Estimates, from a fitted model

Columns: ML-estimated fundamental band gap [eV]; ML-estimated thermal conductivity [W/(m K)]; ML-estimated Debye temperature [K]; ML-estimated ε_∞; ML-estimated mean atomic volume [Å³ per atom]
Lu3MoCl3O6: 3.23, 1.99, 291, 4.0, 15.27
AlGaAg2Te4: 1.69, 1.07, 184, 7.9, 29.5
RbS1.98SmTe0.02: 3.49, 2.09, 259, 4.6, 28.5
BZnPO: 2.55, 12.5, 539, 6.2, 12.49
MgGe0.8Sn0.2P2: 1.98, 11.1, 386, 8, 22.4
Sb2Hg3Se8: 1.46, 0.56, 143, 10, 27.6
K2Zn(SiSe3)2: 2.89, 0.86, 188, 4.7, 27.4
SnBiBIr2S8: 1.22, 1.67, 248, 10, 20.0
Zn2Ge: 0.71, 21.4, 321, 18, 17.98
Na0.85Li0.15Sb: 0.74, 0.90, 183, 11, 29.1
SbCSe: 1.54, 3.63, 164, 8, 24.6
Li0.49Ag0.51GaSe2: 2.24, 1.24, 228, 5.9, 23.6
Na4Ti2Ge3O12: 4.03, 2.81, 483, 3.2, 12.71
Al2FeSe4: 1.93, 2.94, 247, 6.0, 23.2
rhombohedral KZn2BO3F2 (R32): 6.12, 2.67, 306, 2.2, 14.81
La2I3N: 3.36, 1.24, 144, 4.8, 33.8